MgCuO2 [Cmmm, No. 65] | ML-PBEsol+U | electronic permittivity: 6.27
amorphous Sb48S4Ge48 | ML-r²SCAN+rVV10 (remark: a learned potential made the glass) | formation energy: 0.14 eV/atom